Formula	Space group	System	Method	Remark	Result
cubic indium antimonide (110)/tetragonal zirconia(101) interface	-	-	ML-r²SCAN+rVV10 with HSE06 band edges	-	valence band discontinuity ΔEv (positive if higher in InSb) 3.8 eV
Li2Er2B2SeO10	P21/c	lithium-on-selenium antisite defect	ML-r²SCAN with HSE06 band edges	further charges may be stable; 4f levels left out	transition level ε(0/1+) measured from the VBM 1.1 eV
AgBiTeO6	C2/c	-	ML-r²SCAN	-	predicted energy band gap 0.4 eV
Ca2VBi2PIr4	I4mm	-	ML-r²SCAN	-	plasma energy 2.8 eV
Mg2(SO4)S	Pna21	-	ML-r²SCAN	-	bulk modulus B 63 GPa
Zn4MnTe4S	I-4	-	ML-r²SCAN+rVV10	-	E_f -0.6 eV atom⁻¹
Sr2GaGeS5	Cmc21	-	ML-r²SCAN	-	plasma energy 2.1 eV
RbSb(PO4)2	R-3	-	ML-r²SCAN	-	clamped-ion permittivity ε∞ computed with the r2SCAN functional 2.6
Ca3B2As4 (010)	C2/c	from the bulk band edges	ML-HSE06	-	ionisation energy 3.9 eV
amorphous Zr0.4Al0.33Te0.27O1.83	-	-	ML-r²SCAN	a learned potential made the glass	zero-frequency dielectric constant 16
rhenium(0001)/1L-WSe2 contact	-	-	ML-r²SCAN+rVV10	-	unrelaxed interfacial cleavage energy 1.2 J/m2
NbCrSe5 (2L)	-	-	ML-r²SCAN+rVV10	this method failed a lab check	work of separation 0.41 J/m2
2L-WS2 (SG 160)	-	-	ML-r²SCAN+rVV10	this method failed a lab check	work of separation 0.34 J/m2
MgZnS2	P-4m2	aluminum atom occupying a magnesium lattice site	ML-r²SCAN with HSE06 band edges	further charges may be stable	transition level ε(0/1+) measured from the VBM 3.8 eV
Rb3(O2)2F	Immm	-	ML-r²SCAN	-	conduction-band effective mass 5 mₑ
SnO	Pbcm	(100) surface	ML-RPBE	-	Ead of O using RPBE 2.2 eV